Rough figures, taken from calculations and perturbed at random

When a scandium-for-hafnium substitution neighboring a lutetium-for-hafnium substitution (Sc$_{Hf}$–Lu$_{Hf}$) in monoclinic HfO$_{2}$ [P2$_{1}$/c, monoclinic] is calculated with approximate HSE06 (remark: the host may rearrange around Lu_Hf–Sc_Hf(+1)), the charge-state transition level (+/0) referenced to the VBM is 0.5 eV. When Ca on Al's site next to interstitial H in wurtzite AlN [P63mc] is calculated with approximate HSE06, the charge-state transition level (0/2−) referenced to the VBM is 3.85 eV.